1. ZrTiV10Ir9 in Cm, (312) surface: ML-RPBE adsorption energy of N by RPBE -1.91 eV
2. Ta3Ga3Co3As6Pt7 in Amm2, (010) surface plane: ML-DFT-r2SCAN adsorption energy of OH by r2SCAN -0.38 eV
3. gallium (Ga) in Fm-3m, (111) surface plane: ML-DFT-r2SCAN adsorption energy of F by r2SCAN -0.66 eV
4. Pd5Si in Cmcm, (010) surface plane: ML-RPBE adsorption energy of H by RPBE -0.23 eV
5. PdAlO4 in Cmmm, (132) surface plane: ML-DFT-r2SCAN adsorption energy of OOH by r2SCAN 3.85 eV
6. Sr2Cu2Zn in P4/mbm, (221) surface plane: an ML model of the study of adsorption in HSE06+D4 (starting from r2SCAN's structures) adsorption energy of H by HSE06+D4 -0.60 eV
7. Mn2In2Ge in P-3m1, (0001) surface: ML-BEEF-vdW, on RPBE's structures adsorption energy of H by BEEF-vdW -0.04 eV
8. YV(BO3)2 in R-3, (01-12) surface: an ML model of the study of adsorption in HSE06 (starting from r2SCAN's structures) adsorption energy of O by HSE06 1.48 eV
9. V8Ga4CN3 in P-3m1, (01-12) surface: ML-RPBE adsorption energy of H by RPBE -0.29 eV
10. Cu2AgAu9 in P4/mmm, (112) surface plane: ML-RPBE adsorption energy of N2 by RPBE 2.04 eV
11. CuPb2 in I4/mcm, (100) surface plane: an ML model of the study of adsorption in HSE06+D4 (starting from r2SCAN's structures) adsorption energy of O by HSE06+D4 1.14 eV
12. In4AsTe3 in Cmmm, (201) surface plane: ML-RPBE adsorption energy of N by RPBE 1.67 eV
13. SrRuB in P4/nmm, (001) surface plane: ML-RPBE adsorption energy of OH by RPBE -1.85 eV
14. LuGaSr in P-62m, (11-21) surface: ML-DFT-r2SCAN adsorption energy of CO by r2SCAN -2.30 eV
15. YFe2Si2C in P4/mmm, (001) surface plane: an ML model of the study of adsorption in HSE06+D4 (starting from r2SCAN+rVV10's structures) adsorption energy of S by HSE06+D4 -2.78 eV
16. Sc4ZrN2 in R3m, (01-15) surface plane: ML-RPBE adsorption energy of O by RPBE -3.71 eV
17. nickel orthoborate (Ni3(BO3)2) in Pnnm, (011) surface plane: ML-RPBE adsorption energy of Cl by RPBE 0.46 eV
18. SmAuSn in Pnma, (101) surface plane: ML-RPBE adsorption energy of CO by RPBE -0.85 eV
19. nickel(II) tungstate (NiWO4) in Cmmm, (010) surface plane: ML-DFT-r2SCAN adsorption energy of N by r2SCAN 2.70 eV
20. Sc5Au in P-3m1, (0001) surface: ML-RPBE adsorption energy of CO by RPBE -2.82 eV
21. BaAl2ZrO6 in C2/c, (22-1) surface plane: an ML model of the study of adsorption in HSE06 (starting from r2SCAN's structures) adsorption energy of COOH by HSE06 0.00 eV
22. MgMnO2 in R-3m, (10-17) surface plane: ML-BEEF-vdW, on RPBE's structures adsorption energy of H by BEEF-vdW 0.56 eV
23. vanadium monosulfide (VS) in I4_1/amd, (112) surface plane: ML-RPBE adsorption energy of Cl by RPBE -1.40 eV
24. Ta2Zn3In2Co2Se3 in Pmm2, (121) surface plane: ML-RPBE adsorption energy of OOH by RPBE 2.95 eV